Estimates, from a fitted model

For each compound: ML-estimated static relative permittivity; ML-estimated fundamental gap [eV]; ML-estimated Debye temperature Θ_D [K]
Ba4O10Ti3 = 51, 3.43, 386
NaBa3SbO6 = 17, 3.89, 327
cadmium orthotellurate = 13, 2.80, 342
Ba3N2 = 35, 0.82, 164
Ni2HB5O10 = 6.9, 4.38, 819
NaAgMo0.8Cr0.2O4 = 8, 2.77, 265
LiCo0.28Al0.72O2 = 10, 3.46, 745
Ca4Pr3YO10 = 22, 5.05, 443
Sr1.8Ba0.2HoNbCe0.018O6.036 = 30, 3.89, 442
CaSrLa2O5 = 28, 5.06, 397
PbTi0.1Hf0.9O3 (space group P4mm) = 130, 3.67, 321
NaVNiO4 = 8, 2.20, 487
SrHgS2 = 16, 2.17, 199
Te4O4N2SBr2 = 13, 2.32, 167
Bi0.8Y0.2VO4 = 32, 2.65, 329
ZrSbPO6 (space group P42/mnm, #136) = 21, 4.25, 386
Cd3SeO6 = 11, 3.20, 298
Bi2S2.55O0.45 = 130, 0.85, 191
In0.9Cr0.1Sb = 21, 0.31, 194
Sr5Ta1.93Nb2.07O15 = 35, 4.06, 410
Cr6Fe3Bi4Te12Se6 = 26, 0.22, 176
Cs2Na3Br5O12 = 6.0, 4.53, 209
CdSb2 = 25, 0.58, 175
NaI0.97Br0.03 = 7.1, 5.73, 165